a-SiO2/(Al,Ra)Ox/a-HfO2 (Al:Ra = 50:50 in the interlayer); ML-r²SCAN (remark: a learned potential made the glass; this method failed a lab check; the HfO2 is largely crystalline); ΔVT -0.607 V
stack with Pa oxide between amorphous SiO2 and amorphous HfO2; ML-r²SCAN (remark: a learned potential made the glass; this method failed a lab check; the HfO2 is largely crystalline); ΔVT -0.213 V
a-SiO2/a-HfO2 (oxide layer: 50% Ba + 50% Li, 3.6×10¹⁴ cations/cm²); ML-r²SCAN (remark: a learned potential made the glass; this method failed a lab check; the HfO2 is largely crystalline); ΔVT -1.199 V
amorphous SiO2/HfO2 with an oxide layer of Po, at 10.9×10¹⁴ cations/cm²; ML-r²SCAN (remark: a learned potential made the glass; this method failed a lab check; the HfO2 is largely crystalline); ΔVT -0.844 V
a-SiO2/(Lu,La)Ox/a-HfO2 (Lu:La = 75:25 in the interlayer); ML-r²SCAN (remark: a learned potential made the glass; this method failed a lab check; the HfO2 is largely crystalline); ΔVT -0.348 V
a-SiO2/(Mg,W)Ox/a-HfO2 (Mg:W = 75:25 in the interlayer); ML-r²SCAN (remark: a learned potential made the glass; this method failed a lab check; the HfO2 is largely crystalline); ΔVT -0.258 V
a-SiO2/(Gd,Ac)Ox/a-HfO2 (Gd:Ac = 75:25 in the interlayer); ML-r²SCAN (remark: a learned potential made the glass; this method failed a lab check; the HfO2 is largely crystalline); ΔVT -0.498 V
amorphous SiO2/HfO2 with an oxide layer of 75% Be and 25% Ac; ML-r²SCAN (remark: a learned potential made the glass; this method failed a lab check; the HfO2 is largely crystalline); ΔVT -0.164 V
a-SiO2/(Na,Ge)Ox/a-HfO2 (Na:Ge = 75:25 in the interlayer); ML-r²SCAN (remark: a learned potential made the glass; this method failed a lab check; the HfO2 is largely crystalline); ΔVT -1.225 V
a-SiO2/(Ce,La)Ox/a-HfO2 (Ce:La = 50:50 in the interlayer); ML-r²SCAN (remark: a learned potential made the glass; this method failed a lab check; the HfO2 is largely crystalline); ΔVT -0.541 V
amorphous SiO2/HfO2 with an oxide layer of 75% Po and 25% Ca; ML-r²SCAN (remark: a learned potential made the glass; this method failed a lab check; the HfO2 is largely crystalline); ΔVT -0.871 V
a-SiO2/a-HfO2 (oxide layer: 50% P + 50% Yb, 3.6×10¹⁴ cations/cm²); ML-r²SCAN (remark: a learned potential made the glass; this method failed a lab check; the HfO2 is largely crystalline); ΔVT -0.230 V
a-SiO2/(Al,Cs)Ox/a-HfO2 (Al:Cs = 75:25 in the interlayer); ML-r²SCAN (remark: a learned potential made the glass; this method failed a lab check; the HfO2 is largely crystalline); ΔVT -0.529 V
amorphous SiO2/HfO2 with an oxide layer of Mo, at 3.6×10¹⁴ cations/cm²; ML-r²SCAN (remark: a learned potential made the glass; this method failed a lab check; the HfO2 is largely crystalline); ΔVT -0.245 V
a-SiO2/(Sn,Ta)Ox/a-HfO2 (Sn:Ta = 75:25 in the interlayer); ML-r²SCAN (remark: a learned potential made the glass; this method failed a lab check; the HfO2 is largely crystalline); ΔVT -0.092 V
a-SiO2/(U,Tl)Ox/a-HfO2 (U:Tl = 75:25 in the interlayer); ML-r²SCAN (remark: a learned potential made the glass; this method failed a lab check; the HfO2 is largely crystalline); ΔVT -0.397 V
a-SiO2/(Cs,Nb)Ox/a-HfO2 (Cs:Nb = 50:50 in the interlayer); ML-r²SCAN (remark: a learned potential made the glass; this method failed a lab check; the HfO2 is largely crystalline); ΔVT -1.214 V
a-SiO2/(Sc,Mo)Ox/a-HfO2 (Sc:Mo = 50:50 in the interlayer); ML-r²SCAN (remark: a learned potential made the glass; this method failed a lab check; the HfO2 is largely crystalline); ΔVT -0.165 V
amorphous SiO2/HfO2 with an oxide layer of 50% Sr and 50% Gd; ML-r²SCAN (remark: a learned potential made the glass; this method failed a lab check; the HfO2 is largely crystalline); ΔVT -0.855 V
a-SiO2/(La,Ra)Ox/a-HfO2 (La:Ra = 50:50 in the interlayer); ML-r²SCAN (remark: a learned potential made the glass; this method failed a lab check; the HfO2 is largely crystalline); ΔVT -0.917 V
a-SiO2/(Sn,Pb)Ox/a-HfO2 (Sn:Pb = 75:25 in the interlayer); ML-r²SCAN (remark: a learned potential made the glass; this method failed a lab check; the HfO2 is largely crystalline); ΔVT -0.276 V
a-SiO2/(Ti,Zr)Ox/a-HfO2 (Ti:Zr = 75:25 in the interlayer); ML-r²SCAN (remark: a learned potential made the glass; this method failed a lab check; the HfO2 is largely crystalline); ΔVT -0.066 V
a-SiO2/(Y,Tc)Ox/a-HfO2 (Y:Tc = 75:25 in the interlayer); ML-r²SCAN (remark: a learned potential made the glass; this method failed a lab check; the HfO2 is largely crystalline); ΔVT -0.362 V
amorphous SiO2/HfO2 with an oxide layer of 75% P and 25% Mg; ML-r²SCAN (remark: a learned potential made the glass; this method failed a lab check; the HfO2 is largely crystalline); ΔVT -0.414 V
a-SiO2/(C,Dy)Ox/a-HfO2 (C:Dy = 75:25 in the interlayer); ML-r²SCAN (remark: a learned potential made the glass; this method failed a lab check; the HfO2 is largely crystalline); ΔVT -0.499 V
amorphous SiO2/HfO2 with an oxide layer of 50% Th and 50% Ce; ML-r²SCAN (remark: a learned potential made the glass; this method failed a lab check; the HfO2 is largely crystalline); ΔVT -0.457 V
a-SiO2/(Zr,Bi)Ox/a-HfO2 (Zr:Bi = 75:25 in the interlayer); ML-r²SCAN (remark: a learned potential made the glass; this method failed a lab check; the HfO2 is largely crystalline); ΔVT -0.282 V
a-SiO2/(Ga,Na)Ox/a-HfO2 (Ga:Na = 50:50 in the interlayer); ML-r²SCAN (remark: a learned potential made the glass; this method failed a lab check; the HfO2 is largely crystalline); ΔVT -0.855 V
amorphous SiO2/HfO2 with an oxide layer of 75% In and 25% Be; ML-r²SCAN (remark: a learned potential made the glass; this method failed a lab check; the HfO2 is largely crystalline); ΔVT -0.110 V
a-SiO2/(Ce,Ca)Ox/a-HfO2 (Ce:Ca = 50:50 in the interlayer); ML-r²SCAN (remark: a learned potential made the glass; this method failed a lab check; the HfO2 is largely crystalline); ΔVT -0.633 V
amorphous SiO2/HfO2 gate stack with 10.9×10¹⁴ cations/cm² in its TlO_x dipole layer; ML-r²SCAN (remark: a learned potential made the glass; this method failed a lab check; the HfO2 is largely crystalline); ΔVT -1.157 V
stack with Ag oxide between amorphous SiO2 and amorphous HfO2; ML-r²SCAN (remark: a learned potential made the glass; this method failed a lab check; the HfO2 is largely crystalline); ΔVT -0.945 V